Estimated by a model fitted to DFT

{"compound": "monoclinic HfO2", "system": "B_Hf-C_O complex", "method": "surrogate HSE06", "remark": "shallow levels aren't counted", "transition level for +1/-3 relative to the VBM [eV]": 3.73}
{"compound": "4H-SiC", "system": "complex of one N atom in an interstitial position and Be substituting for Si at nearest-neighbour separation", "method": "estimated HSE06", "remark": "shallow levels aren't counted", "ε(+2/+1) referenced to the valence band edge [eV]": 0.13}
{"compound": "wurtzite GaN", "system": "Si on the N sublattice immediately neighbouring one Sn atom in place of a host Ga atom", "method": "estimated HSE06", "remark": "shallow levels aren't counted", "thermodynamic charge transition level (+2/+1) from the valence band [eV]": 0.61}
{"compound": "alpha-Al2O3", "space_group": "R-3c", "system": "Sb-on-Al substitution directly beside a vacant Al site", "method": "surrogate HSE06", "remark": "shallow levels aren't counted", "+2/+1 charge-state transition energy above the VBM [eV]": 0.77}